A fitted model's guesses for possibly hypothetical materials.

compound, space group, case, theory, remark, result
Au(001) on AlPO4(10−12) (berlinite structure), -, -, ML-r2SCAN+rVV10 with HSE06 band edges, -, φBn 3.3 eV
CdMg4O5, I-4m2, -, ML-r2SCAN, -, effective hole mass 2.0 mₑ
Na2CeSbSe4, P2/m, "vanadium-for-Sb substitution, defect formation energy minimized over growth conditions", ML-r2SCAN+rVV10 with HSE06 band edges, further charges may be stable, formation energy (EF = Eg/2) 0.1 eV
R3m MoS2(0001) on F-43m InAs(111)A, -, -, ML-r2SCAN+rVV10, this method failed a lab check, work of separation (WoS) 0.4 J/m2
MoTe2(0001) (P6_3/mmc) with a GaP(110) (F-43m) overlayer, -, -, ML-r2SCAN+rVV10, this method failed a lab check, work of separation (WoS) 0.3 J/m2
ZnO(10-10) covered by Zr5Si3, -, -, ML-r2SCAN, -, interfacial energy γ -1.4 J/m2
Th2P4O11F6, C2/m, (201) surface, ML-r2SCAN+rVV10, -, E_surf 0.3 J/m2
crystalline SrNiC2/ZrO2 interface, -, -, ML-r2SCAN, a learned potential made the glass; this method failed a lab check, effective metal work function 3.7 eV
ZrIn3, I4/mmm, -, ML-r2SCAN, without LO-TO splitting, ω_max(Γ) 188 1/cm
Lu2Mg4Zr2B4O17, P2/c, -, ML-r2SCAN, -, heat of formation -3.2 eV/atom
amorphous Zr41C59 (2.582 g/cm3), -, -, ML-r2SCAN+rVV10, a learned potential made the glass, energy of formation -0.2 eV/atom
Fr2Sc5Cr5Se8S8, C2/m, -, ML-HSE06, -, estimated Eg 1.8 eV
Na2AuSb, Cmcm, Mg-for-Na substitution (Mg_Na), ML-r2SCAN+rVV10 with HSE06 band edges, further charges may be stable, (+/0) CTL above the VBM 0.7 eV
Sc(0001) on orthorhombic perovskite-type LaInO3(010), -, -, ML-r2SCAN+rVV10, this method failed a lab check, interfacial cleavage energy 4.5 J/m2
Li2MgPd3O8, Cm, -, ML-r2SCAN+U, -, estimated Eg 1.4 eV
W(Zn) alloy at 900 K, -, -, ML-r2SCAN, -, ΔG_seg (bulk → GB) -0.9 eV
CoB2S4O16, P21/c, (010) surface, ML-r2SCAN, -, E_surf 0.4 J/m2
La8IrAg2, C2/m, -, ML-r2SCAN, -, G-modulus 13 GPa
Y3SbTe6, R-3m, at 300 K, ML-r2SCAN+rVV10, -, phonon thermal conductivity of the isotopically pure crystal 2.1 W/m·K
"Si(111) covered by ScSn2, with interfacial Er", -, -, ML-r2SCAN with HSE06 band edges, this method failed a lab check; 4f levels left out, φBn 0.2 eV
LiTlCuRe2AgCl12, C2/c, -, ML-r2SCAN+rVV10, -, conduction-band effective mass 9 mₑ
K2NaBiO4, P2/c, -, ML-r2SCAN, -, static relative permittivity 10
P3121 BeF2(10-11) on Fm-3m Mg2Si(111), -, -, ML-r2SCAN+rVV10, this method failed a lab check, work of separation (WoS) 0.8 J/m2
Zn3MoN4, Pmn21, N vacancy, ML-r2SCAN with HSE06 band edges, further charges may be stable, (+/0) CTL above the VBM 2.3 eV